glassy Si–Ti–O (24.7 at.% Si, 8.7 at.% Ti and 66.7 at.% O) was studied in ML-r2SCAN+rVV10 (remark: a learned potential made the glass), where its Young's modulus equals 63 GPa.
Within ML-r2SCAN meta-GGA, an amorphous SiO2/HfO2 stack with an oxide layer whose cations are 50% aluminum and 50% barium (remark: a learned potential made the glass; this method failed a lab check; the HfO2 is largely crystalline) is found to have a threshold shift of -0.737 V.
calcium tellurate (CaTeO4) (space group P4/nbm, no. 125) was studied in ML-r2SCAN meta-GGA, where its hole mass equals 2.95 m_e.
glassy Hf–Zr–O–N (28.6 at.% Hf, 5.4 at.% Zr, 62 at.% O and 4 at.% N) was studied in ML-r2SCAN+rVV10 (remark: a learned potential made the glass), where its formation energy equals -3.59 eV/atom.
amorphous hafnium silicate covered by W3Cr, interfacial oxygen 4.5 nm⁻² was studied in ML-r2SCAN meta-GGA (remark: a learned potential made the glass; this method failed a lab check), where its effective work function equals 4.53 eV.
Within ML-HSE06 + SOC, a gallium arsenide/InxAl1−xAs (x = 0.5625) heterostructure on Si(001) (remark: this method failed a lab check) is found to have a hole barrier from the first layer into the second of 0.05 eV.
Within ML-r2SCAN+rVV10, glassy La–Y–Mg–In–O–N (19.5 at.% La, 11.3 at.% Y, 8.7 at.% Mg, 3.9 at.% In, 48.7 at.% O and 7.9 at.% N) (remark: a learned potential made the glass) is found to have a Young's modulus of 88 GPa.
a GaAs1−xPx (x = 0.1875)/In0.5Ga0.5As0.875Sb0.125 heterostructure on InP(001) was studied in ML-HSE06 + SOC (remark: this method failed a lab check), where its electron barrier from the first layer into the second equals -0.30 eV.